Estimates from a network trained on simulations for materials that may not exist (not calculations):

Within ML-HSE06, amorphous Si82Ta18 oxynitride with 37% N (remark: a learned potential made the glass) is found to have an estimated band gap including tail states of 3.29 eV. Within ML-HSE06, a-Ge36As14Ga19Te31 (remark: a learned potential made the glass) is found to have an estimated band gap excluding tail states of 1.50 eV. Within ML-r²SCAN, amorphous 94.7SiO2–3.7Y2O3–1.6Al2O3 (mol%) (remark: a learned potential made the glass) is found to have an estimated band gap including tail states of 5.05 eV. a-Si0.52Ti0.31Al0.17O1.018N0.598 was studied in ML-HSE06 (remark: a learned potential made the glass), where its estimated band gap including tail states equals 3.01 eV. Within ML-HSE06, amorphous Ge oxynitride with 27% N (remark: a learned potential made the glass) is found to have an estimated band gap including tail states of 3.43 eV. amorphous 60.4SiO2–15.1Ta2O5–10.7Al2O3–13.8TiO2 (mol%) was studied in ML-r²SCAN (remark: a learned potential made the glass), where its estimated band gap including tail states equals 3.32 eV. Within ML-HSE06, amorphous 74SiO2–26MgO (mol%) (remark: a learned potential made the glass) is found to have an estimated band gap including tail states of 5.58 eV. Within ML-HSE06, amorphous Sr46Al38Te16 oxide (remark: a learned potential made the glass) is found to have an estimated band gap including tail states of 4.34 eV. amorphous Ge11Ga17Te72 was studied in ML-HSE06 (remark: a learned potential made the glass), where its estimated band gap excluding tail states equals 1.31 eV. amorphous 78SiO2–13.4Al2O3–8.5Y2O3 (mol%) was studied in ML-HSE06 (remark: a learned potential made the glass), where its estimated band gap including tail states equals 5.85 eV. a-As21Sb6S59Te14 was studied in ML-HSE06 (remark: a learned potential made the glass), where its estimated band gap excluding tail states equals 2.05 eV. Within ML-r2SCAN+D3, a-As25Si6Te59S10 (remark: a learned potential made the glass) is found to have an estimated band gap excluding tail states of 1.10 eV. Within ML-HSE06, a-Si30Sb13Se57 (remark: a learned potential made the glass) is found to have an estimated band gap excluding tail states of 2.40 eV. a-As19Te69S12 was studied in ML-HSE06 (remark: a learned potential made the glass), where its estimated band gap excluding tail states equals 1.30 eV. Within ML-r2SCAN+D3, amorphous Ge9As10Te37Se44 (remark: a learned potential made the glass) is found to have an estimated band gap excluding tail states of 1.26 eV. Within ML-r²SCAN, amorphous 58.9SiO2–35.8MgO–5.3Y2O3 (mol%) (remark: a learned potential made the glass) is found to have an estimated band gap including tail states of 4.47 eV. amorphous Al44Si36Y14Ti6 oxide was studied in ML-HSE06 (remark: a learned potential made the glass), where its estimated band gap including tail states equals 4.80 eV. Within ML-HSE06, amorphous As54Al46 oxide (remark: a learned potential made the glass) is found to have an estimated band gap including tail states of 4.77 eV. amorphous 79.8SiO2–10.9SrO–5.5La2O3–3.8Y2O3 (mol%) was studied in ML-r²SCAN (remark: a learned potential made the glass), where its estimated band gap including tail states equals 4.51 eV. amorphous Sb10Ge5Te76Se9 was studied in ML-HSE06 (remark: a learned potential made the glass), where its estimated band gap excluding tail states equals 1.18 eV. amorphous La47Si41Ti12 oxide was studied in ML-HSE06 (remark: a learned potential made the glass), where its estimated band gap including tail states equals 5.02 eV. a-Si0.66Al0.34O1.032N0.532 was studied in ML-HSE06 (remark: a learned potential made the glass), where its estimated band gap including tail states equals 4.61 eV. amorphous As59Ti25Y16 oxide was studied in ML-r²SCAN (remark: a learned potential made the glass), where its estimated band gap including tail states equals 3.11 eV. a-Te21Sb5Se74 was studied in ML-r2SCAN+D3 (remark: a learned potential made the glass), where its estimated band gap excluding tail states equals 1.14 eV.